Neural-network predictions for materials that may not exist (not simulated directly):

With ML-r2SCAN+rVV10, we obtain for Si0.36In0.36Sn0.18Ga0.1O1.77 glass (remark: a learned potential made the glass) an E-modulus of 92 GPa.

Calculations on a (311) slab of Rh5O2Cl [C2/c, no. 15] with ML-RPBE yield an energy of hydrogen adsorption with the revised Perdew–Burke–Ernzerhof (RPBE) functional of -0.45 eV.